crystal & space group & case & theory & surface energy [J/m²] \\
\hline
InPdSb2 & P-3m1 & (0001) surface & ML-DFT-r2SCAN & 0.49 \\